These calculated values have been blurred a little, so none is exact

HfO2 (Pca21), vacancy of Hf next to a vacancy of O; approximate HSE06 (remark: the host may rearrange around v_Hf–v_O(+2); a lower state of v_Hf–v_O(+2) may be missing; v_Hf(0) can rearrange into a lower defect; the host may rearrange around v_Hf(0); v_Hf can rearrange into a lower defect); complex binding energy (> 0 is attractive) for (V_Hf-V_O)^{••} formed from V_Hf^{×} + V_O^{••}: 1.35 eV